This document contains no calculations or measurements, only machine-learned estimates of what each named method would give. Some random noise has been added.

At the ML-estimated r2SCAN level, the relaxed work of separation (cost per unit area of detaching the film, with the impurity on the more favourable face) for Ni(111) deposited over N at an areal density of 11.0 nm^-2 on tetragonal zirconia-type ZrO2(101) (remark: not checked against measurements) is 1.0 J/m2.
The value we adopt for the ML-estimated r2SCAN+rVV10 relaxed film-substrate work of separation of the Rh(111)/WO3(010) (monoclinic tungsten trioxide structure) boundary decorated with a sheet density of 5.4e14 Zr atoms per cm² (remark: this method failed a lab check: a work of adhesion's change between two substrates) is 2.6 J/m².
The entry for Cu(111) in contact with TaN-ended ε-TaN-type TaN(11-21) across an interface containing 8.6e14 atoms/cm² of Al (remark: this method has passed no lab check, and failed one on pairs that react) records the ML-estimated r2SCAN+rVV10 film-substrate work of separation (including relaxation, with the impurity remaining on the surface where it is more stable) as 3.1 J/m2.
In the ML-estimated r2SCAN description of a layer of Cr(110) on a substrate of rock salt-type NaCl(001) with a sheet density of 9.7e14 F atoms per cm² sandwiched between them (remark: not checked against measurements), the relaxed adhesion energy (work per area to split the interface, minimized over which surface keeps the impurity) is 0.12 J/m2.
The predicted work of separation after relaxation for an interface holding an amount of B equivalent to 0.15 ML between Ru(0001) and HfO2(001) (baddeleyite structure) (remark: not checked against measurements), using ML-estimated r2SCAN, is about 1.4 J/m2.
The ML-estimated r2SCAN+rVV10 relaxed work of separation (cost per unit area of detaching the film, with the impurity on the more favourable face) for the Au(001)/LiTaO3(10-10) (lithium niobate structure) interface with 2.8e14 O atoms per square centimetre (remark: this method failed a lab check: a work of adhesion's change between two substrates) is 1.2 J/m².
Q: What is the ML-estimated r2SCAN work of separation (relaxed separated slabs minus the joined interface, per unit area, with the impurity on its preferred side) for an overlayer of Ni(111) on X2 oxyorthosilicate-type Y2SiO5(-111) with Cl at 2.6 atoms per nm² at the buried interface (remark: not checked against measurements)? A: about 1.0 J/m2.
The table lists the ML-estimated r2SCAN relaxed separation work (lower of the values for leaving the impurity on the film or on the substrate) for the TiN(001)/Si2N2O(110) (sinoite structure) junction incorporating F at a coverage of 1/4 ML (remark: not checked against measurements) as about 0.5 J/m².
The ML-estimated r2SCAN data give the film-substrate work of separation (including relaxation, with the impurity remaining on the surface where it is more stable) for ZrO2-ended BaZrO3(001) (cubic perovskite structure) coated with Sb(0001), with B at 0.88 monolayer coverage at the boundary (remark: not checked against measurements) as 0.2 J/m2.
Modelling K(110) on B-ended CuAl2-type Ta2B(001) with an amount of Cr equivalent to 0.86 ML where the two meet (remark: not checked against measurements) with ML-estimated r2SCAN, one finds that the film-substrate work of separation (including relaxation, with the impurity remaining on the surface where it is more stable) is 0.8 J/m².
